Output of a DFT surrogate for possibly hypothetical materials (not calculations):

[ML-r²SCAN with HSE06 band edges] Ga₂SiO₅ [P2₁/c], tin atom occupying a gallium lattice site, at the allowed chemical potentials that minimize its formation energy (remark: further charges may be stable): formation energy with Fermi level in mid gap = 0.01 eV
[an ML model of the study of a defect (r²SCAN+rVV10, against HSE06's band edges)] ordered Sb₂Se₁.₅S₁.₅ [Pmc2₁], polonium atom occupying an antimony lattice site (remark: further charges may be stable): defect's formation energy in mid-gap, under the growth that favours it = 0.35 eV
[ML-r²SCAN+rVV10 with HSE06 band edges] Al₂InAs₃ [Cc], titanium atom occupying an aluminum lattice site, at the allowed chemical potentials that minimize its formation energy (remark: further charges may be stable): formation energy with Fermi level in mid gap = 1.61 eV
[ML-r²SCAN+rVV10 with HSE06 band edges] ordered Mg₀.₅Zn₀.₅S [Cm], arsenic atom occupying a sulfur lattice site, at the allowed chemical potentials that minimize its formation energy (remark: further charges may be stable): formation energy with Fermi level in mid gap = 1.22 eV